## Ba2IrZn4In3 (P-4m2)
ML-r²SCAN results
interband ε2 (2 eV): 17

## Rh7Sc4P6 (Im-3m)
ML-r²SCAN results
transverse sound speed: 3.3 km/s

## KGeBr2F (I4/mcm)
ML-r2SCAN shifted to the HSE06 gap results
predicted onset above band gap: 0.04 eV

## Rb2Si4O9 (Fddd)
ML-r2SCAN+rVV10 shifted to the HSE06 gap results
efficiency of an ideal solar cell 0.5 μm thick by direct absorption: 0 %

## Sr2MnP2 (Cmc21)
ML-r²SCAN results
Debye temperature of the mean phonon frequency: 324 K

## Sr4Ta4Ge8Pd15Pt2Rh3 (Pma2)
ML-r²SCAN results
rms Fermi velocity: 3.0 ×10⁵ m/s

## In4PtSr (Cmcm)
ML-r²SCAN results
interband ε2 (1.25 eV): 35

## C8H6N2O5Mo (P-1)
ML-r2SCAN + SOC results
valence spin splitting coefficient α: 0.000 eV Å

## H4N (Pm-3m)
ML-r²SCAN results
longitudinal sound speed: 6.1 km/s

## Ga2Ir3Sc (P6/mmm)
ML-r²SCAN results
least unscreened plasma energy over polarisations: 3.4 eV

## BiNdO3 (Pnma)
ML-r2SCAN shifted to the HSE06 gap results
efficiency of an ideal solar cell 0.5 μm thick by direct absorption: 0 %

## Zr2CB (P4/mmm)
ML-r²SCAN results
interband ε2 (5 eV): 9